These calculated values have been blurred a little, so none is exact

According to approximate HSE06, the F_O-V_Si complex in hafnon, HfSiO4 (remark: the host may rearrange around F_O–v_Si(+2); a lower state of F_O–v_Si(+2) may be missing; F_O–v_Si can rearrange into a lower defect; v_Si(+1) can rearrange into a lower defect; the host may rearrange around v_Si(+1); v_Si can rearrange into a lower defect) has a binding energy (positive if they attract) (F_O(+1) + v_Si(+1) → F_O–v_Si(+2)) of 3.29 eV.
According to approximate HSE06, the As_Si-As_Si complex in 4H-SiC (remark: a level of As_Si–As_Si(0) may be missing) has a charge-neutral pair binding energy of 0 eV.
According to approximate HSE06, arsenic at a gallium site paired with a Se_As substitution in zinc-blende GaAs has a binding energy with the Fermi level at the conduction band's bottom of 0.43 eV.
At the approximate HSE06 level, O at an interstitial site directly beside the Au-on-Si substitution in diamond cubic Si shows a complex binding energy, Au_Si(+1) + O_i(0) → Au_Si–O_i(+1) of 0.69 eV.
At the approximate HSE06 level, carbon at an oxygen site paired with a fluorine atom at an interstitial site in bixbyite In2O3 (remark: C_O–F_i(+3) can rearrange into a lower defect; C_O–F_i(+3) may not be converged; C_O(+6) may not be converged; F_i(+1) can rearrange into a lower defect; F_i can rearrange into a lower defect) shows a Fermi-level-dependent binding energy at the host's own trapped hole's level of -1.71 eV.
According to approximate HSE06, the nearest-neighbour configuration of S at a site normally held by O and one C atom in place of a host O atom in monoclinic Ga2O3 has an energy released by the reaction C_O(0) + S_O(0) → C_O–S_O(0) of 1.28 eV.
According to approximate HSE06, the Hf_Al-Sr_La pair in rhombohedral LaAlO3 [R-3c] has a binding energy associated with Hf_Al(+1) + Sr_La(-1) → Hf_Al–Sr_La(0) of 0.02 eV.
At the approximate HSE06 level, Ge on the Al site paired with a Hf_Al substitution in wurtzite AlN shows a binding energy evaluated at the valence band's top of -0.18 eV.
According to approximate HSE06, the Ta-on-Hf substitution adjacent to Sc occupying one Hf site in HfO2 [Pca21] (remark: some electrons of Sc_Hf–Ta_Hf(-6) may be the host's own; Sc_Hf–Ta_Hf(-6) may not be converged; some electrons of Ta_Hf(-5) may be the host's own; Ta_Hf(-5) may not be converged) has a binding energy for Sc_Hf(-1) + Ta_Hf(-5) → Sc_Hf–Ta_Hf(-6) of -1.38 eV.
According to approximate HSE06, a single Ga atom replacing Sn as a nearest neighbour of In occupying one Sn site in rutile SnO2 has a binding energy (positive if they attract) (Fermi level at the conduction band's bottom) of -0.6 eV.
According to approximate HSE06, Al on Mg's site next to N on O's site in rock-salt MgO has an energy released by the reaction Al_Mg(+1) + N_O(0) → Al_Mg–N_O(+1) of -0.22 eV.
According to approximate HSE06, Mg on Zr's site next to Nb on Zr's site in monoclinic ZrO2 has a binding energy (positive if they attract) (between neutral defects) of 2.21 eV.
According to approximate HSE06, the Al_Si-F_i complex in α-quartz SiO2 (remark: Al_Si–F_i can rearrange into a lower defect; F_i can rearrange into a lower defect) has a fixed-charge binding energy (q = -1) of 0.08 eV.
According to approximate HSE06, a carbon atom occupying a germanium site beside substitutional carbon on the germanium sublattice in germanium has a neutral-state association energy of -1.08 eV.
According to approximate HSE06, a nearest-neighbor pair of a F atom at an interstitial site and a Ca vacancy in fluorite CaF2 (remark: the host may rearrange around v_Ca–F_i(+1); the host may rearrange around v_Ca(+1); a lower state of v_Ca(+1) may be missing) has a defect-pair binding energy for v_Ca(+1) + F_i(0) → v_Ca–F_i(+1) of 1.16 eV.
According to approximate HSE06, the N_B-V_B complex in h-BN (remark: the host may rearrange around N_B–v_B(-3); N_B–v_B(-3) may not be converged; v_B(-3) may not be converged; v_B can rearrange into a lower defect) has a binding energy for N_B(0) + v_B(-3) → N_B–v_B(-3) of 0.82 eV.
At the approximate HSE06 level, F on O's site next to F on O's site in wurtzite BeO (remark: F_O–F_O(-3) may not be converged) shows a binding energy of the complex formed via F_O(-2) + F_O(-1) → F_O–F_O(-3) of 1.7 eV.
At the approximate HSE06 level, a complex of an empty O lattice site and a vacant O site at nearest-neighbour separation in rutile GeO2 shows a binding energy (positive if they attract) (v_O(0) + v_O(0) → v_O–v_O(0)) of 1.06 eV.
According to approximate HSE06, a complex of aluminum in place of one zirconium atom and tantalum in place of one hafnium atom in HfZrO4 [Pc] (an ordered alloy) has a complex binding energy for total charge -2 of 0.21 eV.
According to approximate HSE06, a complex of a single La atom replacing Al and a single Si atom replacing Al at nearest-neighbour separation in α-Al2O3 has a binding energy at E_F = mid-gap of 0.55 eV.
According to approximate HSE06, the nitrogen vacancy beside a Ge_Ga substitution in alpha-GaN has a reaction energy gain for Ge_Ga(+1) + v_N(-1) → Ge_Ga–v_N(0) of 1.18 eV.
According to approximate HSE06, B occupying one C site with Ge occupying one C site as its nearest neighbour in C [Fd-3m] has an equilibrium binding energy at mid-gap of -0.56 eV.
At the approximate HSE06 level, the V_O-V_O pair in cuprite Cu2O shows a binding energy (positive if they attract) (between neutral defects) of 0.44 eV.
According to approximate HSE06, a missing S atom beside Cl on the S site in zinc-blende ZnS has an energy gain upon Cl_S(+1) + v_S(+2) → Cl_S–v_S(+3) of -1.44 eV.